At the ML-r2SCAN+rVV10 shifted to the HSE06 gap level, C20H20Cu5N6O14 in P-1 shows an Abbe number of 21.
At the ML-r2SCAN shifted to the HSE06 gap level, Rb3H3Ta2O8 in C2/m shows an Abbe number of 47.